Within ML-r2SCAN+rVV10, amorphous 53SnO₂·47TeO₂ (remark: a learned potential made the glass) is found to have a Young's modulus (Y) of 73 GPa. Within ML-r²SCAN, amorphous Co75Si14B11 (remark: a learned potential made the glass; the modulus is about 15% above a fully relaxed glass's) is found to have a Young's modulus (Y) of 172 GPa.